Properties predicted by machine learning for possibly hypothetical materials (not calculations)

According to ML-r2SCAN with HSE06's shift, amorphous In31Se55Te14 (remark: a learned potential made the glass; this method failed a lab check) has a predicted Tauc band gap of 1.14 eV.

At the ML-r2SCAN with HSE06's shift level, non-crystalline B–Si–Nb–O (18.4 at.% B, 15.5 at.% Si, 2.2 at.% Nb and 64 at.% O) (remark: a learned potential made the glass; this method failed a lab check) shows a predicted Tauc band gap of 5.46 eV.

According to ML-r2SCAN with HSE06's shift, non-crystalline GeSeS (atomic ratio Ge:Se:S = 68:8:24) (remark: a learned potential made the glass; this method failed a lab check) has a predicted Tauc band gap of 0.52 eV.

At the ML-r2SCAN with HSE06's shift level, amorphous Fe82Al18 oxynitride with 32% N (remark: a learned potential made the glass; this method failed a lab check) shows a predicted Tauc band gap of 3.27 eV.

At the ML-r2SCAN with HSE06's shift level, amorphous As68Se32 (remark: a learned potential made the glass; this method failed a lab check) shows a predicted Tauc band gap of 1.16 eV.

According to ML-r2SCAN with HSE06's shift, amorphous Si87Zr13 oxynitride with 64% N (remark: a learned potential made the glass; this method failed a lab check) has a predicted Tauc band gap of 3.68 eV.

According to ML-r2SCAN with HSE06's shift, amorphous Ni62Mg14P15Ge9 oxide (remark: a learned potential made the glass; this method failed a lab check) has a predicted Tauc band gap of 4.52 eV.

At the ML-r2SCAN with HSE06's shift level, non-crystalline Hf–Mg–O–N (27.3 at.% Hf, 13.4 at.% Mg, 42.1 at.% O and 17.2 at.% N) (remark: a learned potential made the glass; this method failed a lab check) shows a predicted Tauc band gap of 3.81 eV.

According to ML-r2SCAN with HSE06's shift, amorphous Y48Hf43Zr9 oxynitride with 22% N (remark: a learned potential made the glass; this method failed a lab check) has a predicted Tauc band gap of 3.79 eV.

At the ML-r2SCAN with HSE06's shift level, non-crystalline GeTeSe (atomic ratio Ge:Te:Se = 20:14:66) (remark: a learned potential made the glass; this method failed a lab check) shows a predicted Tauc band gap of 1.42 eV.

At the ML-r2SCAN with HSE06's shift level, amorphous Hf73Zr27 oxynitride with 25% N (remark: a learned potential made the glass; this method failed a lab check) shows a predicted Tauc band gap of 3.65 eV.

At the ML-r2SCAN with HSE06's shift level, amorphous Zr72Cu16Te7Nb5 oxide (remark: a learned potential made the glass; this method failed a lab check) shows a predicted Tauc band gap of 4.20 eV.

At the ML-r2SCAN with HSE06's shift level, non-crystalline Si–W–O (29.9 at.% Si, 2.6 at.% W and 67.5 at.% O) (remark: a learned potential made the glass; this method failed a lab check) shows a predicted Tauc band gap of 5.44 eV.

At the ML-r2SCAN with HSE06's shift level, non-crystalline Si–Pb–O (24.2 at.% Si, 13.6 at.% Pb and 62.1 at.% O) (remark: a learned potential made the glass; this method failed a lab check) shows a predicted Tauc band gap of 4.31 eV.

According to ML-r2SCAN with HSE06's shift, non-crystalline SbPSeS (atomic ratio Sb:P:Se:S = 18:10:47:25) (remark: a learned potential made the glass; this method failed a lab check) has a predicted Tauc band gap of 1.61 eV.

According to ML-r2SCAN with HSE06's shift, amorphous Si93Zr7 oxynitride with 52% N (remark: a learned potential made the glass; this method failed a lab check) has a predicted Tauc band gap of 3.93 eV.

According to ML-r2SCAN with HSE06's shift, amorphous Ta41Zr25As20B14 oxide (remark: a learned potential made the glass; this method failed a lab check) has a predicted Tauc band gap of 4.86 eV.

According to ML-r2SCAN with HSE06's shift, non-crystalline Al–Hf–Y–Si–O–N (20.1 at.% Al, 9.8 at.% Hf, 7.7 at.% Y, 5.1 at.% Si, 28.6 at.% O and 28.6 at.% N) (remark: a learned potential made the glass; this method failed a lab check) has a predicted Tauc band gap of 3.94 eV.

According to ML-r2SCAN with HSE06's shift, amorphous Zr32La32Al28Sc8 oxide (remark: a learned potential made the glass; this method failed a lab check) has a predicted Tauc band gap of 5.42 eV.

According to ML-r2SCAN with HSE06's shift, non-crystalline Ta–Mg–O (19.7 at.% Ta, 15.5 at.% Mg and 64.8 at.% O) (remark: a learned potential made the glass; this method failed a lab check) has a predicted Tauc band gap of 4.93 eV.

At the ML-r2SCAN with HSE06's shift level, amorphous Hf64Ge36 oxide (remark: a learned potential made the glass; this method failed a lab check) shows a predicted Tauc band gap of 5.21 eV.

At the ML-r2SCAN with HSE06's shift level, non-crystalline Zr–Bi–La–O (15.5 at.% Zr, 14 at.% Bi, 7.4 at.% La and 63.1 at.% O) (remark: a learned potential made the glass; this method failed a lab check) shows a predicted Tauc band gap of 3.60 eV.

According to ML-r2SCAN with HSE06's shift, non-crystalline W–Ta–O (19.8 at.% W, 5.9 at.% Ta and 74.3 at.% O) (remark: a learned potential made the glass; this method failed a lab check) has a predicted Tauc band gap of 3.98 eV.

At the ML-r2SCAN with HSE06's shift level, amorphous Si73Al17B10 oxynitride with 14% N (remark: a learned potential made the glass; this method failed a lab check) shows a predicted Tauc band gap of 6.18 eV.

According to ML-r2SCAN with HSE06's shift, non-crystalline Al–La–Y–Ge–O–N (22.7 at.% Al, 9.6 at.% La, 7.9 at.% Y, 3.5 at.% Ge, 34.3 at.% O and 22 at.% N) (remark: a learned potential made the glass; this method failed a lab check) has a predicted Tauc band gap of 3.94 eV.

According to ML-r2SCAN with HSE06's shift, non-crystalline InSiSbSe (atomic ratio In:Si:Sb:Se = 5:22:49:24) (remark: a learned potential made the glass; this method failed a lab check) has a predicted Tauc band gap of 0.38 eV.

At the ML-r2SCAN with HSE06's shift level, amorphous Ta46Si44La10 oxide (remark: a learned potential made the glass; this method failed a lab check) shows a predicted Tauc band gap of 5.10 eV.

According to ML-r2SCAN with HSE06's shift, non-crystalline Si–Y–Nb–O–N (24.7 at.% Si, 9.3 at.% Y, 4.6 at.% Nb, 34.4 at.% O and 27 at.% N) (remark: a learned potential made the glass; this method failed a lab check) has a predicted Tauc band gap of 3.60 eV.

At the ML-r2SCAN with HSE06's shift level, non-crystalline K–Si–Ti–O (15.6 at.% K, 13.2 at.% Si, 12.3 at.% Ti and 58.8 at.% O) (remark: a learned potential made the glass; this method failed a lab check) shows a predicted Tauc band gap of 4.65 eV.

According to ML-r2SCAN with HSE06's shift, amorphous Ti83Nb17 oxide (remark: a learned potential made the glass; this method failed a lab check) has a predicted Tauc band gap of 4.01 eV.

At the ML-r2SCAN with HSE06's shift level, non-crystalline Y–Hf–P–O (19.9 at.% Y, 8.9 at.% Hf, 6.7 at.% P and 64.5 at.% O) (remark: a learned potential made the glass; this method failed a lab check) shows a predicted Tauc band gap of 5.78 eV.

At the ML-r2SCAN with HSE06's shift level, amorphous Fe59Sr37La4 oxide (remark: a learned potential made the glass; this method failed a lab check) shows a predicted Tauc band gap of 4.25 eV.